Task: estimate the ML-r2SCAN+SOC result for B10H10NaClN2Se2 (C2/c).
Answer: hole-band spin splitting 0.0 meV

Task: estimate the ML-r2SCAN+SOC result for orthorhombic F4SSe3Tl4 (No. 62).
Answer: hole-band spin splitting 0.0 meV

Q: What does ML-r2SCAN+SOC give for triclinic AlCl6Hg2In2Se2 (No. 1)?
A: The hole-band spin splitting is 13.7 meV.

Q: What does ML-r2SCAN+SOC give for monoclinic S4SnTl2Zr (No. 15)?
A: The hole-band spin splitting is 0.0 meV.